Rough figures, taken from calculations and perturbed at random

Compound; Space group; System; Theory; Remark; Result
Al2O3; R-3c; Pt migration by the interstitial mechanism, corundum, charge +2, unpaired electrons: 2; approximate HSE06; "If the spin changes on the way, to 0 unpaired electrons, the barrier in r2SCAN could be as low as 1.50 eV; If the spin changes on the way, to 0 unpaired electrons, the barrier in HSE06 could be as low as 1.47 eV"; migration barrier (in all three dimensions) 2.44 eV
Cu2O; -; W_i, q = +2, cuprite; approximate r2SCAN; "At the lowest form or the saddle a carrier is only weakly bound, and spreads over much of the supercell; The lowest form's or the saddle's largest moves, in the smaller cell and then in HSE06, add up to over 0.8 Å, so HSE06's value is less sure"; hopping barrier for long-range diffusion (in all three dimensions) 1.53 eV
Y3Al5O12; Ia-3d; interstitial Cu diffusion, garnet, charge +1; approximate r2SCAN; -; rate-limiting migration barrier (in all three dimensions) 0.63 eV
Ga2O3; -; +1 state of Cl on the O site paired with a O vacancy, β-phase; approximate HSE06; -; activation energy for migration (along [0 1 0]) 3.81 eV
TiO2; P42/mnm; B migration by the interstitial mechanism, rutile, charge +3; approximate r2SCAN; -; activation energy for migration (along [0 0 1]) 0.88 eV
WC-type TaN; -; C interstitial; approximate r2SCAN; -; rate-limiting migration barrier (in all three dimensions) 2.67 eV
GaAs; F-43m; Al migration by the vacancy mechanism, zinc-blende, on Ga's site, paired with a vacancy of Ga, charge -3; approximate r2SCAN; -; migration barrier (in all three dimensions) 1.93 eV
Si3N4; P63/m; vanadium migration by the interstitial mechanism, β-phase, charge +2, unpaired electrons: 3; approximate r2SCAN; -; migration barrier (along [0 0 1]) 0.87 eV
ZnTe; -; Ca_i^+2, zinc-blende; approximate HSE06; -; diffusion barrier (in all three dimensions) 1.04 eV
SiC; P63mc; antimony hopping via vacancies, 4H, on Si's site, paired with a vacancy of Si, charge +1, unpaired electrons: 2; approximate r2SCAN; -; kinetic barrier to long-range diffusion (within the (0 0 1) plane) 6.05 eV
BAs; F-43m; Zr interstitial in the 0 charge state, zinc-blende; approximate HSE06; -; hopping barrier for long-range diffusion (in all three dimensions) 2.08 eV
C; -; interstitial Sn atom in charge state 0, diamond-cubic, unpaired electrons: 2; approximate HSE06; "If the spin changes on the way, to 0 unpaired electrons, the barrier in r2SCAN could be as low as 5.76 eV; If the spin changes on the way, to 0 unpaired electrons, the barrier in HSE06 could be as low as 5.79 eV; In r2SCAN, in the smaller cell, this record's own spin lies at only 5.92 eV at the highest saddle of the path with 0 unpaired electrons"; hopping barrier for long-range diffusion (in all three dimensions) 7.44 eV
wurtzite AlN; -; -1 state of the P interstitial; approximate r2SCAN; -; migration barrier (in all three dimensions) 1.28 eV
GeO2; P42/mnm; Zr migration by the interstitial mechanism, rutile, charge +4; approximate r2SCAN; In r2SCAN a form with the displaced host atom further from the guest, or the host further rearranged, lies up to 0.6 eV below the lowest compact form; hopping barrier for long-range diffusion (in all three dimensions) 2.37 eV
Sc2O3; Ia-3; Mg(Sc) diffusing via V(Sc), q = -4, bixbyite; approximate r2SCAN; The guest and the vacancy have formal charges of one sign, so they may repel, and be kept together only by the definition; migration barrier (in all three dimensions) 2.6 eV
GaN; -; +1 state of the Br interstitial, wurtzite; approximate r2SCAN; In r2SCAN a form with the displaced host atom further from the guest, or the host further rearranged, lies up to 0.2 eV below the lowest compact form; migration enthalpy (within the (0 0 1) plane) 1.14 eV
InP; -; Ti(In) diffusing via V(In) in the -2 charge state, zinc-blende; approximate HSE06; -; migration energy (in all three dimensions) 1.95 eV
HfO2; Pca21; migration of interstitial iron, polar orthorhombic, charge +3, unpaired electrons: 1; approximate r2SCAN; "If the spin changes on the way, to 5 unpaired electrons, the barrier in r2SCAN could be as low as 2.20 eV; If the spin changes on the way, to 5 unpaired electrons, the barrier in HSE06 could be as low as 2.04 eV; If the spin changes on the way, to 3 unpaired electrons, the barrier in r2SCAN in the smaller cell could be as low as 2.30 eV"; migration energy (along [0 0 1]) 2.78 eV
ZnSe; -; substitutional Cl on the Se sublattice diffusing with a Se vacancy, q = +3, zinc-blende; approximate r2SCAN; The guest and the vacancy have formal charges of one sign, so they may repel, and be kept together only by the definition; migration barrier (in all three dimensions) 1.79 eV
GaSb; F-43m; interstitially diffusing Si [0], zinc-blende; approximate r2SCAN; -; migration barrier (in all three dimensions) 0.2 eV
orthorhombic Si2N2O; -; F_N + V_N complex [+3]; approximate r2SCAN; "r2SCAN's barrier changed by -0.31 eV from the smaller supercell to the larger, so it may not be converged in the cell's size; The guest and the vacancy have formal charges of one sign, so they may repel, and be kept together only by the definition; At the highest saddle the closed shell isn't the lowest electronic state"; diffusion barrier (along [0 1 0]) 3.76 eV